La2PdTc4Ga3 (#115) by ML-DFT (r2SCAN) → mean interband ε2 from 800 to 2500 nm 44.0